# Approximate values from a learned model for materials that may not exist (not calculations)

We ran ML-PBE0 on Sr2Na3SbS6 (C2/m) and found that its static dielectric constant is 12.6.
When amorphous Fe0.58Co0.18O0.24 is calculated with ML-DFT (r2SCAN) (remark: a learned potential made the glass), the ΔE_f is -0.40 eV per atom.
We ran ML-r²SCAN+rVV10 on amorphous Si0.58Ti0.25B0.13Al0.04O1.915 (remark: a learned potential made the glass) and found that its mass density is 2.47 g/cm3.
When V2SrO4 (P21/c) is calculated with ML-HSE06, on the structure from r²SCAN, the ε_∞ (HSE06) is 4.70.